Properties predicted by machine learning for materials that may not exist (not simulated directly)

* amorphous Sb26Si8Se66: ML-r2SCAN+rVV10 (remark: a learned potential made the glass) Young's modulus E 17 GPa
* amorphous 68.1Ta2O5-31.9TiO2 (mol%): ML-r2SCAN+rVV10 (remark: a learned potential made the glass) Young's modulus E 95 GPa
* amorphous In42Se49S9: ML-r2SCAN+rVV10 (remark: a learned potential made the glass) Young's modulus E 37 GPa
* amorphous 66.3SiO2-20.3SrO-7La2O3-6.4ZrO2 (mol%): ML-r2SCAN+rVV10 (remark: a learned potential made the glass) Young's modulus E 69 GPa
* amorphous Sb42Ge14Se44: ML-r2SCAN+rVV10 (remark: a learned potential made the glass) Young's modulus E 24 GPa
* amorphous B12P6Te55Se27: ML-r2SCAN+rVV10 (remark: a learned potential made the glass) Young's modulus E 18 GPa
* amorphous As55Sb8Al6Zr31: ML-r2SCAN+rVV10 (remark: a learned potential made the glass) Young's modulus E 73 GPa
* amorphous Ge60Nb33Si7 oxynitride with 15% N: ML-r2SCAN+rVV10 (remark: a learned potential made the glass) Young's modulus E 66 GPa
* amorphous Ge19Ga18Se63: ML-r2SCAN+rVV10 (remark: a learned potential made the glass) Young's modulus E 24 GPa
* amorphous Si0.65Sr0.35O1.159N0.327: ML-r2SCAN+rVV10 (remark: a learned potential made the glass) Young's modulus E 80 GPa
* amorphous Sb61Se39: ML-r2SCAN+rVV10 (remark: a learned potential made the glass) Young's modulus E 25 GPa
* amorphous Si57Hf38Sr5 oxide: ML-r2SCAN+rVV10 (remark: a learned potential made the glass) Young's modulus E 81 GPa
* amorphous Fe43H22Si26N9 (1.703 g/cm3): ML-r2SCAN+rVV10 (remark: a learned potential made the glass) Young's modulus E 105 GPa
* amorphous 93La2O3·7Al2O3: ML-r2SCAN+rVV10 (remark: a learned potential made the glass) Young's modulus E 78 GPa
* amorphous 46.9Al2O3-46.2SiO2-6.9B2O3 (mol%): ML-r2SCAN+rVV10 (remark: a learned potential made the glass) Young's modulus E 105 GPa
* amorphous Al17Sb43Te40: ML-r2SCAN+rVV10 (remark: a learned potential made the glass) Young's modulus E 28 GPa
* amorphous 46.3Nb2O5-25.9P2O5-13La2O3-14.8MgO (mol%): ML-r2SCAN+rVV10 (remark: a learned potential made the glass) Young's modulus E 64 GPa
* Ti55Fe36Cu9 glass: ML-r2SCAN (remark: a learned potential made the glass; the modulus is about 15% above a fully relaxed glass's) Young's modulus E 100 GPa
* amorphous Si52C48 (2.598 g/cm3): ML-r2SCAN+rVV10 (remark: a learned potential made the glass) Young's modulus E 239 GPa
* amorphous 60B2O3-33.6SiO2-6.4HfO2 (mol%): ML-r2SCAN+rVV10 (remark: a learned potential made the glass) Young's modulus E 34 GPa
* amorphous Te50Ge22S28: ML-r2SCAN+rVV10 (remark: a learned potential made the glass) Young's modulus E 19 GPa
* amorphous Si36Se64: ML-r2SCAN+rVV10 (remark: a learned potential made the glass) Young's modulus E 14 GPa
* Ni78Al8Si7La7 glass: ML-r2SCAN (remark: a learned potential made the glass; the modulus is about 15% above a fully relaxed glass's) Young's modulus E 106 GPa
* amorphous P60Si40 oxide: ML-r2SCAN+rVV10 (remark: a learned potential made the glass) Young's modulus E 56 GPa